Bi5CoO18N4F2 [P2] by ML-optB86b-vdW => ρ_calc 6.26 g cm⁻³
MnHf5Sb3 [P63/mcm] by ML-r2SCAN => ρ_calc 11.9 g cm⁻³
EuTb2S4 [I-42d] by ML-r2SCAN => ρ_calc 6.55 g cm⁻³
Nb5Au6C4 [P-3m1] by ML-r2SCAN => ρ_calc 12.9 g cm⁻³